Machine-learning estimates, not calculations

ML-estimated HSE06 gives a defect pair of bismuth replacing carbon and sulfur replacing silicon (BiC–SSi) in 4H-SiC an association energy for (Bi_C-S_Si)⁰ from Bi_C⁰ + S_Si⁰ (energy released on pairing) of 1.86 eV.

ML-predicted HSE06 predicts that Mg on Ga's site next to interstitial Cr in zinc-blende GaAs (F-43m) (remark: shallow levels aren't counted) has a transition level ε(0/-) measured down from the CBM of 0 eV.

estimated HSE06 predicts that a defect pair of arsenic replacing silicon and calcium replacing silicon (AsSi–CaSi) in quartz (SiO2) (P3_221) (remark: shallow levels aren't counted) has a transition level ε(2+/+) measured from the VBM of 0.55 eV.

ML-predicted HSE06 predicts that a defect pair of interstitial chlorine and interstitial oxygen (Cl_i–O_i) in wurtzite GaN has an association energy for neutral defects (energy released on pairing) of 0.97 eV.

ML-HSE06 predicts that Te on O's site next to Y on Hf's site in monoclinic HfO2 (P21/c) has an association energy for Fermi level at the host's own trapped hole's level (energy released on pairing) of 1.52 eV.

ML-HSE06 predicts that a defect pair of tin replacing tungsten and tellurium replacing selenium (SnW–TeSe) in 2H-WSe2 has an association energy for (Sn_W-Te_Se)⁻ from Sn_W⁻ + Te_Se⁰ (energy released on pairing) of -0.05 eV.

ML-HSE06 predicts that a defect pair of magnesium replacing gallium and antimony replacing gallium (MgGa–SbGa) in monoclinic InGaZnO4 (P2/m) (modeled as an ordered alloy) has an association energy for (Mg_Ga-Sb_Ga)⁺ from Mg_Ga⁻ + Sb_Ga²⁺ (energy released on pairing) of 0.82 eV.

estimated HSE06 predicts that a defect pair of magnesium replacing aluminum and scandium replacing aluminum (MgAl–ScAl) in wurtzite AlN (P6_3mc) has an association energy for (Mg_Al-Sc_Al)⁻ from Mg_Al⁻ + Sc_Al⁰ (energy released on pairing) of 0 eV.

ML-predicted HSE06 gives a defect pair of an oxygen vacancy and interstitial nitrogen (V_O–N_i) in β-Ga2O3 (C2/m) an association energy for (V_O-N_i)⁺ from V_O²⁺ + N_i⁻ (energy released on pairing) of 2.86 eV.

ML-r2SCAN predicts that interstitial tin diffusion in zircon-type ZrSiO4 (doubly positive) has a migration barrier of 0.77 eV.

surrogate HSE06 predicts that a defect pair of aluminum replacing boron and sulfur replacing nitrogen (AlB–SN) in h-BN (P6_3/mmc) has an association energy for (Al_B-S_N)⁰ from Al_B⁰ + S_N⁰ (energy released on pairing) of 1.35 eV.

ML-HSE06 gives a defect pair of fluorine replacing oxygen and tin replacing zirconium (FO–SnZr) in m-ZrO2 an association energy for (F_O-Sn_Zr)⁺ from F_O⁺ + Sn_Zr⁰ (energy released on pairing) of 0.08 eV.

estimated HSE06 gives Be on Al's site next to Zr on Al's site in α-Al2O3 (R-3c) an association energy for (Be_Al-Zr_Al)²⁺ from Be_Al⁺ + Zr_Al⁺ (energy released on pairing) of 0.06 eV.

ML-predicted HSE06 gives a defect pair of aluminum replacing lanthanum and interstitial lithium (Al_La–Li_i) in hexagonal La2O3 an association energy for neutral defects (energy released on pairing) of 0.81 eV.

estimated HSE06 gives a defect pair of fluorine replacing oxygen and tungsten replacing germanium (FO–WGe) in rutile GeO2 (remark: shallow levels aren't counted) a transition level ε(+/0) measured down from the CBM of 0.09 eV.

estimated HSE06 gives interstitial K next to interstitial Na in C (Fd-3m) an association energy for neutral defects (energy released on pairing) of 0.62 eV.